Surrogate-model predictions

Formula, Functional, Work of separation [J/m^2]
R32 Ni3Se2(10-11) on Pm-3m LuMg(100), surrogate r²SCAN+rVV10, 2.89